According to ML-HSE06, RaNbCl7 (P21/m) has an ε∞ of 3.5. At the ML-HSE06 level, Bi3O2S2I (I4mm) shows an ε∞ of 9. At the ML-r2SCAN level, Y2In3N5 (Cmc21) shows an ε∞ of 7.4. According to ML-r2SCAN+U and HSE06, SrMnTi(TaO4)3 (Cc, No. 9) has an ε∞ of 4.6. At the ML-HSE06 level, Lu2Cu(GeO4)2(TeO3)2 (P-1, No. 2) shows an ε∞ of 3.6. At the ML-HSE06, on the structure from r2SCAN+rVV10 level, Mo16S31 (R3m, No. 160) shows a high-frequency dielectric constant (HSE06) of 12. At the ML-HSE06 level, VCoBWO7 (P21, No. 4) shows an ε∞ of 5.0. According to ML-r2SCANh, MgAlGaSnN4 (Pc, No. 7) has an ε∞ of 4.9.